Machine-learning estimates, not calculations

{"formula": "tetragonal CoPt (001)/loellingite FeAs2 (101) interface", "xc": "ML-r2SCAN+rVV10", "remark": "this method failed a lab check: work of separation", "work of separation [J/m²]": 3.4}
{"formula": "Pnma HfSi(210) on R-3c Ga2O3(01-12)", "xc": "ML-r2SCAN+rVV10", "remark": "this method failed a lab check: work of separation", "work of separation [J/m²]": 2.1}